Compound, Symmetry, Functional, Remark, Predicted band-gap energy [eV]
TbMoN3, R3c, ML-HSE06, 4f levels left out, 2.2
MgAs2, "Pna21, no. 33", ML-HSE06, -, 1.8
Te3O3, R-3, ML-HSE06, -, 1.3
Ca2AgInTe4, I-42m, ML-DD-RSH-CAM with spin-orbit coupling, -, 2.7
V2Mo3Ru2W2, "P3c1, no. 158", ML-HSE06, -, 0.0
K2Cr7Sb7Te5S21, "Pnma, no. 62", ML-HSE06+D3, -, 1.2
K2La3Ag3Se3S6, P21/c, ML-HSE06, -, 1.3
La2SF4, "R-3m, no. 166", ML-HSE06, -, 5.0